At the ML-DFT (r2SCAN) level, monoclinic Lu2AlRh3O9 in Cm shows a Debye temperature Θ_D based on the mean phonon frequency ⟨ω⟩ of 736 K. At the ML-DFT (r2SCAN) level, cubic Zr6Pt7Os16 in Fm-3m shows a Debye temperature Θ_D based on the mean phonon frequency ⟨ω⟩ of 271 K. According to ML-DFT (r2SCAN), hexagonal Zr2SnC in P6_3/mmc has a Debye temperature Θ_D based on the mean phonon frequency ⟨ω⟩ of 487 K. According to ML-DFT (r2SCAN), cubic Al5Cu5B2 in F-43m has a Debye temperature Θ_D based on the mean phonon frequency ⟨ω⟩ of 511 K. At the ML-r2SCAN+U level, rhombohedral CoMnO3 in R-3 shows a Debye temperature Θ_D based on the mean phonon frequency ⟨ω⟩ of 760 K. According to ML-DFT (r2SCAN), hexagonal RhSb in P6_3/mmc has a Debye temperature Θ_D based on the mean phonon frequency ⟨ω⟩ of 258 K. According to ML-r2SCAN+rVV10, Rb6Li3Np3Sn6Te14Se4 in P-1 has a Debye temperature Θ_D based on the mean phonon frequency ⟨ω⟩ of 202 K. According to ML-r2SCAN+rVV10, hexagonal Ag2Bi2Al2S3Cl8 in P-62c has a Debye temperature Θ_D based on the mean phonon frequency ⟨ω⟩ of 349 K. At the ML-DFT (r2SCAN) level, orthorhombic Gd3InO in Immm shows a Debye temperature Θ_D based on the mean phonon frequency ⟨ω⟩ of 278 K. At the ML-DFT (r2SCAN) level, trigonal BaTaNbO6 in P-31c shows a Debye temperature Θ_D based on the mean phonon frequency ⟨ω⟩ of 662 K. At the ML-DFT (r2SCAN) level, tetragonal YSc12In3 in P4/mmm shows a Debye temperature Θ_D based on the mean phonon frequency ⟨ω⟩ of 284 K. According to ML-DFT (r2SCAN), tetragonal Cu2ZnGeS4 in I-42m has a Debye temperature Θ_D based on the mean phonon frequency ⟨ω⟩ of 405 K. At the ML-DFT (r2SCAN) level, rhombohedral Zr2RuIn in R-3 shows a Debye temperature Θ_D based on the mean phonon frequency ⟨ω⟩ of 267 K. According to ML-DFT (r2SCAN), orthorhombic K5CeF9 in Cmc2_1 has a Debye temperature Θ_D based on the mean phonon frequency ⟨ω⟩ of 371 K. At the ML-r2SCAN+rVV10 level, rhombohedral Rb3Cs3CaI8 in R-3m shows a Debye temperature Θ_D based on the mean phonon frequency ⟨ω⟩ of 131 K. According to ML-DFT (r2SCAN), tetragonal MgIn2F4 in P4_2/mbc has a Debye temperature Θ_D based on the mean phonon frequency ⟨ω⟩ of 405 K. According to ML-DFT (r2SCAN), rhombohedral BaGeF6 in R-3m has a Debye temperature Θ_D based on the mean phonon frequency ⟨ω⟩ of 556 K. According to ML-DFT (r2SCAN), triclinic SrGaO2 in P-1 has a Debye temperature Θ_D based on the mean phonon frequency ⟨ω⟩ of 546 K. According to ML-r2SCAN+rVV10, cubic ordered MgTe0.75Se0.25 in P-43m has a Debye temperature Θ_D based on the mean phonon frequency ⟨ω⟩ of 321 K. At the ML-DFT (r2SCAN) level, rhombohedral Li2IrAl2 in R-3m shows a Debye temperature Θ_D based on the mean phonon frequency ⟨ω⟩ of 537 K. According to ML-DFT (r2SCAN), PtZn in Pm-3m has a Debye temperature Θ_D based on the mean phonon frequency ⟨ω⟩ of 259 K. According to ML-DFT (r2SCAN), W2PoO8 in Fd-3m has a Debye temperature Θ_D based on the mean phonon frequency ⟨ω⟩ of 686 K. According to ML-r2SCAN+U, Rb2KCrF6 in I4/m has a Debye temperature Θ_D based on the mean phonon frequency ⟨ω⟩ of 429 K. At the ML-r2SCAN+U level, monoclinic SrCrF5 in C2/c shows a Debye temperature Θ_D based on the mean phonon frequency ⟨ω⟩ of 525 K.